ML estimates for known or invented materials (not first-principles results).

Calculations on HfSi5N8 (C2/m) with ML-r²SCAN yield an effective mass of holes of 1.6 m₀.
With ML-r2SCAN+rVV10, we obtain for orthorhombic BiAuSc₂O₆ (Imma, No. 74) an effective mass of holes of 1.5 m₀.
Calculations on Si2Te3I2 (P-4) with ML-r²SCAN yield an effective mass of holes of 2.0 m₀.
With ML-r2SCAN+rVV10, we obtain for monoclinic FrBeCl₃ (C2/m, No. 12) an effective mass of holes of 5 m₀.
Calculations on monoclinic Y₈Sc₂₃CrO₄₈ (P2, No. 3) with ML-r²SCAN yield an effective mass of holes of 25 m₀.
With ML-r2SCAN+rVV10, averaged at 300 K, we obtain for triclinic cadmium metasilicate (P1̄, No. 2) an avg. mh* of 4 m₀.
Calculations on monoclinic C₁₃H₉BrOS (P2₁, No. 4) with ML-r2SCAN+rVV10 yield an effective mass of holes of 7 m₀.
Calculations on orthorhombic Na₂BiAcF₈ (Pmmm, No. 47) with ML-r²SCAN yield an effective mass of holes of 3 m₀.
With ML-r²SCAN, we obtain for Ca2V2O7 (R32) an effective mass of holes of 6 m₀.
Calculations on monoclinic Li₁₀In₅Ni₂AgC₁₆S₁₈ (P2₁, No. 4) with ML-r2SCAN+rVV10 yield an effective mass of holes of 1.9 m₀.
Calculations on monoclinic SrSnSiO₅ (C2/c, No. 15) with ML-r²SCAN yield an effective mass of holes of 3.2 m₀.
Calculations on orthorhombic Tl₂MoO₅ (Cmc2₁, No. 36) with ML-r²SCAN yield an effective mass of holes of 2.5 m₀.
With ML-r2SCAN+rVV10, we obtain for triclinic BOS (P1, No. 1) an effective mass of holes of 0.8 m₀.
With ML-r²SCAN, we obtain for monoclinic GaCa₂PuO₆ (C2/m, No. 12) an effective mass of holes of 6 m₀.
Calculations on In3Cu3Se2S4 (I-4) with ML-HSE06 with spin-orbit coupling where it matters, averaged at 300 K, over all directions yield an average effective mass of holes with the HSE06 hybrid functional of 0.9 m₀.
With ML-r²SCAN, we obtain for tetragonal Sr₄N₂HCl (I4̄2m, No. 121) an effective mass of holes of 13 m₀.
With ML-r2SCAN+rVV10, we obtain for triclinic (CNS₃Br)(SbF₆) (P1̄, No. 2) an effective mass of holes of 7 m₀.
Calculations on monoclinic C₈H₈CuN₄NaO₂Te₄ (P2₁/c, No. 14) with ML-r2SCAN+rVV10 yield an effective mass of holes of 1.9 m₀.
Calculations on tetragonal YNaOTe (P4/nmm, No. 129) with ML-r²SCAN yield an effective mass of holes of 0.6 m₀.
Calculations on orthorhombic Li₂HgSeF₂ (Cmc2₁, No. 36) with ML-r2SCAN+rVV10 yield an effective mass of holes of 1.9 m₀.
With ML-r2SCAN+rVV10, we obtain for triclinic C₃₀H₄₄Bi₂PtS₂ (P1̄, No. 2) an effective mass of holes of 9 m₀.
Calculations on tetragonal Cs₄GdTeAt₂Cl₃ (I4̄2d, No. 122) with ML-r2SCAN+rVV10 yield an effective mass of holes of 3.1 m₀.
Calculations on Ba12FeSi3Se21 (Pc) with ML-r2SCAN+rVV10 yield an effective mass of holes of 6 m₀.
With ML-r2SCAN+rVV10, we obtain for Rb3YScBiSe6 (C2/c) an effective mass of holes of 1.1 m₀.
With ML-r²SCAN, we obtain for hexagonal Nd₃AgGeSe₇ (P6₃, No. 173) an effective mass of holes of 1.0 m₀.
Calculations on monoclinic KAlGe₂O₆ (C2/c, No. 15) with ML-r²SCAN yield an effective mass of holes of 4 m₀.
Calculations on trigonal Ac₂TeS₂ (P3̄m1, No. 164) with ML-r2SCAN+rVV10 yield an effective mass of holes of 0.9 m₀.
With ML-r2SCAN+rVV10, we obtain for monoclinic NbS₂I₂ (Cc, No. 9) an effective mass of holes of 2.8 m₀.
Calculations on Ga2S3 (R-3c) with ML-r²SCAN yield an effective mass of holes of 0.8 m₀.
Calculations on tetragonal Cu₄HfTe₄ (I4̄2m, No. 121) with ML-r²SCAN yield an effective mass of holes of 0.8 m₀.
Calculations on tetragonal ordered Ba₀.₈Sr₀.₂S (I4/mmm, No. 139) with ML-r2SCAN+rVV10 yield an effective mass of holes of 1.0 m₀.
With ML-r2SCAN+rVV10, we obtain for YAgOS (C2/m) an effective mass of holes of 1.0 m₀.